Compound, Theory, Remark, Effective work function [eV]
crystalline NbZr on amorphous ZrO2, ML-DFT-r2SCAN, a learned potential made the glass; this method failed a lab check, 3.65